Learned estimates of DFT results for real and hypothetical materials.

- CsMg₃PTe₂ (P4₂/mmc, no. 131): ML-HSEsol static permittivity 9.9
- AgBaBiSSe₂ (Cmcm, no. 63): ML-r2SCAN and r2SCAN+rVV10 static permittivity 57.4
- InK₃P₂ (C2/c, no. 15): ML-r2SCAN and r2SCAN+rVV10 static permittivity 11.8
- Ba4Co2CuSi2S12 (P-1): ML-r2SCAN and r2SCAN+rVV10 static permittivity 11.8